Estimated by a model fitted to DFT

{"formula": "bixbyite In2O3", "sg": "Ia-3", "case": "Li at an interstitial site paired with N at a site normally held by O at nearest-neighbour distance", "xc": "ML-predicted HSE06", "binding energy of the +3 complex [eV]": -0.54}
{"formula": "zinc-blende ZnSe", "case": "nearest-neighbour pair of Ti at a site normally held by Zn and one S atom in place of a host Se atom", "xc": "ML-estimated HSE06", "binding energy for S_Se(0) + Ti_Zn(+1) → S_Se–Ti_Zn(+1) [eV]": 0.15}
{"formula": "wurtzite ZnO", "case": "Na on the Zn site beside Ge replacing a Zn atom", "xc": "ML-predicted HSE06", "binding energy of the complex formed via Ge_Zn(+2) + Na_Zn(-1) → Ge_Zn–Na_Zn(+1) [eV]": 1.11}
{"formula": "HfO2", "sg": "Pca21", "case": "La-on-Hf substitution and one Cu atom in an interstitial position on neighbouring sites", "xc": "ML-HSE06", "binding energy (positive if they attract) (Fermi level at the host's own trapped hole's level) [eV]": -0.08}
{"formula": "wurtzite GaN", "sg": "P63mc", "case": "Si replacing a Ga atom beside Ag on the Ga site", "xc": "surrogate HSE06", "energy released by the reaction Ag_Ga(-1) + Si_Ga(+1) → Ag_Ga–Si_Ga(0) [eV]": 0.75}
{"formula": "rutile TiO2", "sg": "P42/mnm", "case": "Mg at a site normally held by Ti and the Na-on-Ti substitution on neighbouring sites", "xc": "ML-HSE06", "binding energy (positive if they attract) (Mg_Ti(-2) + Na_Ti(-1) → Mg_Ti–Na_Ti(-3)) [eV]": 0.12}
{"formula": "alpha-Al2O3", "case": "O on the Al sublattice directly beside Ca substituting for Al", "xc": "ML-estimated HSE06", "energy released by the reaction Ca_Al(-1) + O_Al(-1) → Ca_Al–O_Al(-2) [eV]": 0.74}
{"formula": "bulk 2H-MoS2", "case": "Re on the Mo site paired with a Ni interstitial", "xc": "ML-estimated HSE06", "binding energy (positive if they attract) (Re_Mo(0) + Ni_i(0) → Re_Mo–Ni_i(0)) [eV]": 0.09}
{"formula": "HfZrO4", "sg": "Pc", "case": "1NN complex of the Sc-on-Hf substitution with one Co atom in an interstitial position, an ordered alloy", "xc": "estimated HSE06", "binding energy for all-neutral constituents [eV]": 3.88}
{"formula": "zircon, ZrSiO4", "case": "1NN complex of W on the Zr sublattice with one P atom in place of a host Si atom", "xc": "ML-predicted HSE06", "binding energy (positive if they attract) (P_Si(+1) + W_Zr(0) → P_Si–W_Zr(+1)) [eV]": 0.19}
{"formula": "zinc-blende GaAs", "case": "Mg on Ga's site next to W on Ga's site", "xc": "surrogate HSE06", "binding energy (positive if they attract) (between neutral defects) [eV]": 1.36}
{"formula": "cassiterite (SnO2)", "case": "substitutional beryllium on the tin sublattice next to a tantalum atom occupying a tin site", "xc": "ML-estimated HSE06", "binding energy (positive if they attract) (between neutral defects) [eV]": 2.66}
{"formula": "hexagonal La2O3", "sg": "P-3m1", "case": "nearest-neighbor pair of an extra, interstitial C atom and In on the La site", "xc": "ML-predicted HSE06", "charge-neutral pair binding energy [eV]": 0.82}
{"formula": "alpha-quartz SiO2", "sg": "P3221", "case": "one Li atom in place of a host Si atom in the first coordination shell of the K interstitial", "xc": "surrogate HSE06", "stabilization energy of the pair in Li_Si(-2) + K_i(+1) → Li_Si–K_i(-1) [eV]": 3.29}
{"formula": "diamond cubic Si", "sg": "Fd-3m", "case": "one Fe atom in an interstitial position and interstitial F on neighbouring sites", "xc": "ML-estimated HSE06", "reaction energy gain for F_i(+1) + Fe_i(0) → F_i–Fe_i(+1) [eV]": 0.45}
{"formula": "h-BN", "case": "complex of a Ca atom occupying a B site and Sb replacing a B atom", "xc": "estimated HSE06", "energy released by the reaction Ca_B(-1) + Sb_B(0) → Ca_B–Sb_B(-1) [eV]": 0.71}
{"formula": "sinoite (Si2N2O)", "case": "Sb on the Si site paired with a Se_N substitution", "xc": "ML-HSE06", "pair binding energy at total charge -2 [eV]": 0.94}
{"formula": "beta-Ga2O3", "sg": "C2/m", "case": "nearest-neighbor pair of a S_O substitution and Mo substituting for Ga", "xc": "estimated HSE06", "binding energy (Fermi level at the host's own trapped hole's level) [eV]": -3.09}
{"formula": "4H-SiC", "case": "interstitial H atom next to one Ni atom in an interstitial position", "xc": "ML-estimated HSE06", "pair binding energy at total charge -1 [eV]": 0.58}
{"formula": "zinc-blende BAs", "case": "vacancy on the B sublattice as a nearest neighbour of Al occupying one B site", "xc": "ML-HSE06", "pair binding energy for a Fermi level at the valence band's top [eV]": 0.51}
{"formula": "monoclinic ZrO2", "case": "S on O's site next to Ta on Zr's site", "xc": "ML-predicted HSE06", "equilibrium binding energy at the host's own trapped hole's level [eV]": -1}
{"formula": "rutile GeO2", "sg": "P42/mnm", "case": "Cl at a site normally held by O with substitutional Hf on the Ge site as its nearest neighbour", "xc": "ML-HSE06", "energy gain upon Cl_O(+1) + Hf_Ge(0) → Cl_O–Hf_Ge(+1) [eV]": -0.08}
{"formula": "crystalline InGaZnO4, with Ga and Zn ordered in rows", "case": "Ga vacancy paired with a Mn interstitial", "xc": "estimated HSE06", "energy lowering upon pairing, v_Ga(0) + Mn_i(+3) → v_Ga–Mn_i(+3) [eV]": 3.38}
{"formula": "zinc-blende InP", "sg": "F-43m", "case": "N interstitial beside substitutional Ga on the P sublattice", "xc": "surrogate HSE06", "fixed-charge binding energy (q = +3) [eV]": 1.05}
{"formula": "rhombohedral LaAlO3", "sg": "R-3c", "case": "Mn_La-N_O complex", "xc": "ML-predicted HSE06", "energy lowering upon pairing, Mn_La(+1) + N_O(+4) → Mn_La–N_O(+5) [eV]": 0.71}
{"formula": "rock-salt MgO", "case": "Fe on the Mg site next to Sc substituting for Mg", "xc": "ML-HSE06", "energy lowering upon pairing, Fe_Mg(+1) + Sc_Mg(+1) → Fe_Mg–Sc_Mg(+2) [eV]": -0.42}
{"formula": "diamond-cubic Ge", "sg": "Fd-3m", "case": "Cu at an interstitial site in the first coordination shell of the Ge vacancy", "xc": "surrogate HSE06", "binding energy (positive if they attract) (between neutral defects) [eV]": 1.75}